Estimated by a model fitted to DFT

Ir(111) on top of VSi$_{2}$(11$\bar{2}$1) (C40 type) by estimated r²SCAN+rVV10 (remark: this method has passed no lab check, and failed one on pairs that react) => W$_{sep}$ 4.86 J/m²
P-3m1 ZrTe2(0001) on P42/nmc HfO2(101) by estimated r²SCAN+rVV10 (remark: this method failed a lab check: work of separation) => W$_{sep}$ 0.3 J/m²
NiAl(110) on top of PdCoO$_{2}$(01$\bar{1}$2) (delafossite type) by estimated r²SCAN+rVV10 (remark: this method has passed no lab check, and failed one on pairs that react) => W$_{sep}$ 2.38 J/m²
hexagonal WC(10$\bar{1}$1) on a cubic YSb(100) substrate by estimated r²SCAN+rVV10 => W$_{sep}$ 2.14 J/m²
monoclinic Ni$_{5}$Ge$_{3}$(100) on an orthorhombic Nb$_{3}$B$_{4}$(001) substrate by estimated r²SCAN+rVV10 => W$_{sep}$ 4.82 J/m²
B2 YAg(100) on a tetragonal Ti$_{5}$Te$_{4}$(110) substrate by estimated r²SCAN+rVV10 => W$_{sep}$ 1.76 J/m²
rock-salt CdO(100) on a monoclinic LuTaO$_{4}$(11$\bar{1}$) substrate by estimated r²SCAN+rVV10 => W$_{sep}$ 1.28 J/m²
cubic HoTe(100) on a cubic CdTe(100) substrate by estimated r²SCAN+rVV10 (remark: this method failed a lab check: work of separation) => W$_{sep}$ 0.63 J/m²
Pnma LaAsTe(001) on Pnma BiCuS2(001) by estimated r²SCAN+rVV10 => W$_{sep}$ 0.68 J/m²
P42/mnm RuO2(110) on Pmmn Ag3Sn(001) by estimated r²SCAN+rVV10 => W$_{sep}$ 1.49 J/m²
trigonal BaMg$_{2}$As$_{2}$(0001) on an ε-GaSe(0001) substrate by estimated r²SCAN+rVV10 => W$_{sep}$ 0.35 J/m²
Au(111) on top of ZnAl$_{2}$O$_{4}$(001) (spinel type) by estimated r²SCAN+rVV10 (remark: this method failed a lab check: a work of adhesion's change between two substrates) => W$_{sep}$ 0.78 J/m²
Fm-3m NaF(100) on Pbcn AlTaO4(010) by estimated r²SCAN+rVV10 => W$_{sep}$ 1.09 J/m²
hexagonal Ti(0001) on a trigonal PtSe$_{2}$(0001) substrate by estimated r²SCAN+rVV10 => W$_{sep}$ 2.56 J/m²
Ni(001) on top of MoB(112) (α-MoB type) by estimated r²SCAN+rVV10 (remark: this method has passed no lab check, and failed one on pairs that react) => W$_{sep}$ 4.69 J/m²
TiSi$_{2}$(010) [Cmcm] on an orthorhombic SrCO$_{3}$(101) substrate by estimated r²SCAN+rVV10 (remark: this method failed a lab check: work of separation) => W$_{sep}$ 0.87 J/m²
L10 MnPt(110) on an orthorhombic Ti$_{9}$Se$_{2}$(100) substrate by estimated r²SCAN+rVV10 => W$_{sep}$ 4.01 J/m²
cubic ZnGa$_{2}$O$_{4}$(100) on an orthorhombic BaTiO$_{3}$(010) substrate by estimated r²SCAN+rVV10 => W$_{sep}$ 2 J/m²
L12 NbRh$_{3}$(110) on an orthorhombic Nb$_{2}$C(011) substrate by estimated r²SCAN+rVV10 => W$_{sep}$ 3.77 J/m²
CrB-type TaB(010) on a tetragonal CdSnAs$_{2}$(101) substrate by estimated r²SCAN+rVV10 (remark: this method failed a lab check: work of separation) => W$_{sep}$ 3.05 J/m²
tetragonal Y$_{2}$BiO$_{2}$(001) on a fcc Co(111) substrate by estimated r²SCAN+rVV10 => W$_{sep}$ 2.73 J/m²
bcc Mo(110) on a cubic LaTe(100) substrate by estimated r²SCAN+rVV10 => W$_{sep}$ 1.97 J/m²
hexagonal Zr$_{3}$Al$_{3}$C$_{5}$(0001) on a trigonal GeO$_{2}$(10$\bar{1}$0) substrate by estimated r²SCAN+rVV10 (remark: this method failed a lab check: work of separation) => W$_{sep}$ 3.71 J/m²
P63mc CdS(10-10) on P-62m CaAgP(10-10) by estimated r²SCAN+rVV10 => W$_{sep}$ 1.47 J/m²